{"compound": "Pb(001)/MgO(001) interface", "method": "ML-r2SCAN+rVV10", "remark": "this method failed a lab check", "work of separation (WoS) [J m⁻²]": 0.38}
{"compound": "Ca2Al2O5", "space_group": "P21/m", "system": "(100) surface", "method": "an ML model of the study of adsorption in HSE06 (starting from r2SCAN's structures)", "H adsorption energy (HSE06) [eV]": 1.03}
{"compound": "orthorhombic AsInS3", "space_group": "Cmc21", "method": "ML-r2SCAN and r2SCAN+rVV10", "electronic contribution to the dielectric constant": 9.6}
{"compound": "NaCu3MgFeSi4O14", "space_group": "Imm2", "method": "ML-HSE06, on the structure from r2SCAN+U", "electronic contribution to the dielectric constant": 2.95}
{"compound": "melt-quenched amorphous La0.46Ti0.3Ta0.24O1.89", "method": "ML-r2SCAN+rVV10", "remark": "a learned potential made the glass", "formation energy relative to the pure elements [eV per atom]": -3.52}
{"compound": "Sb in the Ag matrix (T = 400 K)", "method": "ML-r2SCAN", "grain boundary segregation free energy [eV]": -0.20}
{"compound": "junction between In0.75Al0.1875Ga0.0625As and InP, (001) orientation, at the in-plane lattice constant of InP", "method": "ML-HSE06 + SOC", "remark": "this method failed a lab check", "valence band offset E_v(In0.75Al0.1875Ga0.0625As) − E_v(InP) [eV]": 0.42}
{"compound": "cubic Al21Ba21Cr3N4W7", "space_group": "F-43m", "method": "ML-r2SCAN", "Drude plasma frequency [eV]": 1.21}